Estimated by a model fitted to DFT

crystal	symmetry	case	method	migration barrier [eV]
Sc2O3	Ia-3	Ta_int in the +2 charge state, bixbyite	estimated HSE06	2.31